Ba2La2Bi2C [I4/mmm] by ML-r²SCAN+rVV10 → imaginary part of the interband dielectric function at 2 eV 10.1
rhombohedral As3Sb2 [R-3m] by ML-r2SCAN meta-GGA → imaginary part of the interband dielectric function at 2 eV 25.5
Ba3Ti2Al3 [Cmcm] by ML-r2SCAN meta-GGA → imaginary part of the interband dielectric function at 2 eV 16.2
LaAg2Zn2 [P4/nmm] by ML-r2SCAN meta-GGA → imaginary part of the interband dielectric function at 2 eV 10.9
orthorhombic Sr3MgAl [Cmcm] by ML-r²SCAN+rVV10 → imaginary part of the interband dielectric function at 2 eV 9.5
ScCo2In2 [P4/mbm] by ML-r2SCAN meta-GGA → imaginary part of the interband dielectric function at 2 eV 21.5
hexagonal Mg3RuAg2In3 [P-62m] by ML-r2SCAN meta-GGA → imaginary part of the interband dielectric function at 2 eV 20.2
hexagonal Ni2ZrSi [P63/mmc] by ML-r2SCAN meta-GGA → imaginary part of the interband dielectric function at 2 eV 15.0